Properties predicted by machine learning for known or invented materials (not calculations).

crystal; symmetry; system; method; solution energy E_sol (elemental solute reference) [eV]
fcc niobium; -; dilute Hf impurity; ML-DFT-r2SCAN; 0.21
bcc chromium; -; dilute Pd impurity; ML-DFT-r2SCAN; 0.51
W; Im-3m; dilute Pt solute; ML-DFT-r2SCAN; 0.93